Crystal	Space group	System	Theory	Remark	Result
monoclinic intermetallic MnPd6Au2 (10-1) surface	C2/m	-	ML-r2SCAN meta-GGA	-	adsorption energy E_ads of O at the r2SCAN level 1.0 eV
monoclinic strontium tantalum nitride Sr2TaN3	C2/c	Fe_{Ta}	ML-HSE06 hybrid DFT	further charges may be stable	charge-state transition level (+1/0) referenced to the VBM 0.6 eV